# Estimates from a network trained on simulations for known or invented materials

Formula & Space group & Theory & Remark & Highest phonon wavenumber at q = 0 (without LO–TO splitting) [cm⁻¹] \\
\hline
K3Sc3Po2Se4 & C2/m, monoclinic & ML-r2SCAN & without LO-TO splitting & 254 \\